Estimates, from a fitted model

For each compound: ML-estimated shear modulus [gigapascals]; ML-estimated Debye characteristic temperature [K]; ML-estimated maximum zone-centre phonon frequency [cm⁻¹]
TiBaGe, 24.8, 225, 248
CdP (space group Pbca), 30.7, 259, 339
CdTeSe₂, 14.2, 166, 205
TaSbCr₂O₈, 115, 571, 860
EuISi, 16.2, 169, 370
Ni₀.₆₈Fe₀.₃₂O, 73, 537, 450
YVMo, 33.5, 253, 267
CuN12, 6.0, 217, 2327
Na₂ScF₅, 26.5, 427, 542
Cs0.98Ag0.02CdF3, 26.7, 280, 385
TlCr2 (space group P6/mmm), 48.1, 282, 245
TbC₆N₉, 16.4, 331, 2526
Zn0.9Cu1.1 (space group Pm-3m), 41.4, 324, 229
Ru₀.₉₄Ir₀.₀₆S₁.₉, 128, 528, 456
Y₃S₂ (space group P4/mbm, tetragonal), 42.1, 316, 288
Ti₃GaCoC, 92, 485, 636
dysprosium monoselenide, 36.1, 217, 180
Ti₃Al₀.₃₃Mn₀.₇₇C₁.₈, 112, 640, 642
Ti₃Si₀.₇Ge₀.₃C₂, 137, 753, 680
Si0.98Pb0.02, 58, 561, 526
Cr₂SnO₄, 59, 409, 672
Cd2OSO3, 17.4, 251, 1051
Co₄Si₃CuO₁₁, 54, 522, 1006
Mn₂O, 63, 441, 476